Li<sub>5</sub>Au<sub>4</sub>Cs<sub>2</sub>VS<sub>12</sub> in P-4, tetragonal / ML-GW (G0W0 from r²SCAN) / predicted bandgap energy: 2.5 eV